ML estimates for materials that may not exist (not simulated directly):

When arsenic substituting for vanadium in BVO (space group Pbcn) is calculated with ML-r²SCAN with HSE06 band edges (remark: further charges may be stable), the (0/-) thermodynamic transition level above the valence band edge is 3.2 eV.

When KSr7Cu8O16 (space group I4/mmm) is calculated with ML-r²SCAN+U, the rigidity modulus is 61 GPa.

We ran ML-r2SCAN on Ca2In on SiGe(110) and found that its interfacial energy is -0.1 J/m^2.

When Mo(110)/1L α-In2Se3 (tetrahedral In down) is calculated with ML-r²SCAN+rVV10 with HSE06 band edges (remark: this method failed a lab check), the φ_Bn is 0.5 eV.

We ran ML-r2SCAN on NaSrCrCu2Se4 (space group P21/m) and found that its m_e* is 1.7 mₑ.

When Pd2Ni (space group P4/n) is calculated with ML-r2SCAN, the predicted energy band gap is 0.0 eV.

We ran ML-r2SCAN on Ag2CdSiTeSe3 (space group Cm) and found that its high-frequency dielectric constant is 7.8.

When lead vacancy diffusion in Pb3Pr3Ge2BO14 (space group P321) (ion charge: 2, path: the easiest) is calculated with ML-HSE06 on a learned potential's paths, the migration barrier is 1.7 eV.

When monolayer MoSSe (S side down) on RuAl(110) is calculated with ML-r²SCAN+rVV10, the work of adhesion W_adh for rigid separation is 1.6 J/m^2.

We ran ML-r2SCAN on the a-SiO2/a-HfO2 interface with Ra–Ga oxide interlayer (cation ratio 75:25) (remark: a learned potential made the glass; this method failed a lab check; the HfO2 is largely crystalline) and found that its shift in threshold voltage is -0.90 V.

When a native niobium interstitial in Sn2Nb2O7 (space group P21/c) is calculated with ML-HSE06 (remark: further charges may be stable), the (+/0) thermodynamic transition level above the valence band edge is 2.1 eV.

When LaY2Mg3RhIr2 (space group Amm2) is calculated with ML-r2SCAN, the ħω_p is 2.9 eV.